Estimated by a model fitted to DFT

{"compound": "zinc-blende GaP", "space_group": "F-43m", "system": "bromine at a phosphorus site next to a V_P vacancy", "method": "ML-HSE06", "binding energy (attraction positive) for Br_P(+1) + v_P(-1) → Br_P–v_P(0) [eV]": 1.26}
{"compound": "HfO2", "space_group": "Pca21", "system": "substitutional Fe on the Hf site as a nearest neighbour of the C-on-O substitution", "method": "estimated HSE06", "binding energy of the +5 complex [eV]": 1.95}
{"compound": "α-quartz SiO2", "system": "V_Si-Na_i pair", "method": "ML-estimated HSE06", "binding energy of the neutral pair [eV]": 5.52}
{"compound": "rock-salt MgO", "system": "In on Mg's site next to Li on Mg's site", "method": "ML-HSE06", "energy gain upon In_Mg(+1) + Li_Mg(0) → In_Mg–Li_Mg(+1) [eV]": 0.1}
{"compound": "beta-Si3N4", "space_group": "P63/m", "system": "Hf at a Si site next to substitutional P on the Si sublattice", "method": "surrogate HSE06", "neutral binding energy [eV]": 0.95}
{"compound": "zinc-blende GaAs", "system": "Cl interstitial adjacent to N substituting for As", "method": "estimated HSE06", "binding energy (attraction positive) for N_As(0) + Cl_i(+1) → N_As–Cl_i(+1) [eV]": 0.79}
{"compound": "2H-MoS2", "space_group": "P63/mmc", "system": "complex of one Y atom in place of a host Mo atom and the La-on-Mo substitution at nearest-neighbour separation", "method": "ML-HSE06", "equilibrium binding energy at mid-gap [eV]": 0.08}
{"compound": "C-type Y2O3", "system": "oxygen self-interstitial complexed with an interstitial vanadium atom", "method": "ML-estimated HSE", "binding energy (positive if bound) for O_{i}^{-2} + vanadium_{i}^{+3} -> (O_{i}–vanadium_{i})^{+1} [eV]": 2.38}
{"compound": "HfZrO4", "space_group": "Pc", "system": "Al on Zr's site next to Fe on Hf's site, an ordered alloy", "method": "ML-predicted HSE06", "energy lowering upon pairing, Al_Zr(-1) + Fe_Hf(-2) → Al_Zr–Fe_Hf(-3) [eV]": -0.08}
{"compound": "bixbyite In2O3", "system": "Li on In's site next to interstitial H", "method": "ML-estimated HSE06", "pair binding energy for a Fermi level at mid-gap [eV]": 1.56}
{"compound": "zinc-blende InP", "system": "nearest-neighbour pair of the O-on-P substitution and one Mn atom in place of a host In atom", "method": "ML-estimated HSE06", "charge-neutral pair binding energy [eV]": 1.44}
{"compound": "wurtzite GaN", "system": "C_N substitutional defect as a nearest neighbour of substitutional F on the N site", "method": "surrogate HSE06", "binding energy for C_N(-1) + F_N(+2) → C_N–F_N(+1) [eV]": 1.12}